Task: estimate the ML-r2SCAN meta-GGA result for Sn5Sr4Si2 [P2/m, #10].
Answer: estimated band gap with SOC 0.0 eV

Task: estimate the ML-r²SCAN+rVV10 result for NbScAtS2Br4 [C2/m, #12].
Answer: estimated band gap with SOC 1.0 eV

Task: estimate the ML-HSE06 hybrid DFT result for PaGaO4 [P2/c, #13].
Answer: estimated band gap with SOC 4.5 eV

Q: What does ML-r2SCAN meta-GGA give for KBa3BeBiF14 [P21/m]?
A: The estimated band gap with SOC is 2.4 eV.

Q: What does ML-r²SCANh give for grossite CA2?
A: The estimated band gap with SOC is 5.8 eV.

Task: estimate the ML-r2SCAN meta-GGA result for W3SnMn9La2Sr [P-3m1, #164].
Answer: estimated band gap with SOC 0.0 eV

Task: estimate the ML-HSE06 hybrid DFT result for Ag6Ca2SbF13 [P-3, #147].
Answer: estimated band gap with SOC 3.0 eV

Q: What does ML-HSE06 hybrid DFT give for MgSrAsBr [R-3m, #166]?
A: The estimated band gap with SOC is 2.5 eV.

Task: estimate the ML-r²SCAN+rVV10 result for Sc10Sr2Ba3Te20 [P2/m, #10].
Answer: estimated band gap with SOC 0.4 eV

Q: What does ML-HSE06 hybrid DFT give for CaGeSe2 [R-3m, #166]?
A: The estimated band gap with SOC is 1.9 eV.

Task: estimate the ML-r²SCAN+rVV10 result for Ga5LaO9 [Cm, #8].
Answer: estimated band gap with SOC 3.4 eV

Task: estimate the ML-r2SCAN meta-GGA result for Pt2Y2Se7 [Fd-3m, #227].
Answer: estimated band gap with SOC 0.3 eV

Q: What does ML-HSE06+D3 give for SnCdLi2Te4 [I-4, #82]?
A: The estimated band gap with SOC is 1.6 eV.

Task: estimate the ML-r2SCAN meta-GGA result for Al6AuGd2Si4 [R-3m, #166].
Answer: estimated band gap with SOC 0.0 eV

Q: What does ML-r2SCAN meta-GGA give for Zr4GeP7 [Pm, #6]?
A: The estimated band gap with SOC is 0.0 eV.

Task: estimate the ML-HSE06 hybrid DFT result for Zn2SnSb2O7 [R3, #146].
Answer: estimated band gap with SOC 3.8 eV

Q: What does ML-r2SCAN meta-GGA give for IrCoNbPd [F-43m, #216]?
A: The estimated band gap with SOC is 0.0 eV.

Task: estimate the ML-r2SCAN meta-GGA result for NiSnGe [F-43m].
Answer: estimated band gap with SOC 0.0 eV

Task: estimate the ML-HSE06 hybrid DFT result for GaSiSe [R-3m, #166].
Answer: estimated band gap with SOC 1.6 eV

Q: What does ML-r2SCAN meta-GGA give for Ir18Ag6Co3Mg17 [Cmmm, #65]?
A: The estimated band gap with SOC is 0.0 eV.

Q: What does ML-r2SCAN meta-GGA give for Ir3W5Nb8 [Pmmm, #47]?
A: The estimated band gap with SOC is 0.0 eV.

Task: estimate the ML-r2SCAN meta-GGA result for Au6RhAl3S2 [P6322, #182].
Answer: estimated band gap with SOC 0.0 eV

Q: What does ML-r²SCAN+rVV10 give for BiAgBr4 [P2/m, #10]?
A: The estimated band gap with SOC is 1.2 eV.

Task: estimate the ML-HSE06 hybrid DFT result for calcium bismuthide (Ca3Bi2) [P-3m1, #164].
Answer: estimated band gap with SOC 0.6 eV

Q: What does ML-HSE06 hybrid DFT give for Si9H14BrP [P21, #4]?
A: The estimated band gap with SOC is 3.7 eV.

Task: estimate the ML-r²SCAN+rVV10 result for Bi2Mg6Rb3K2Sb4F [P1, #1].
Answer: estimated band gap with SOC 1.0 eV

Q: What does ML-GW (G0W0@r²SCAN) give for V7Li4O12 [P-1, #2]?
A: The estimated band gap with SOC is 0.8 eV.

Q: What does ML-r2SCAN meta-GGA give for Co12Fe5Sm2C [C2/m, #12] (remark: 4f levels left out)?
A: The estimated band gap with SOC is 0.0 eV.

Task: estimate the ML-r2SCAN meta-GGA result for PtCaBaO4 [I4mm, #107].
Answer: estimated band gap with SOC 0.3 eV

Q: What does ML-r²SCAN+U give for Au3Co4YO12 [Im-3, #204]?
A: The estimated band gap with SOC is 1.5 eV.

Task: estimate the ML-r2SCAN meta-GGA result for K2AgNpSe4 [P2/m].
Answer: estimated band gap with SOC 0.0 eV

Task: estimate the ML-HSE06 hybrid DFT result for C9H13Sc3O5 [P21, #4].
Answer: estimated band gap with SOC 4.7 eV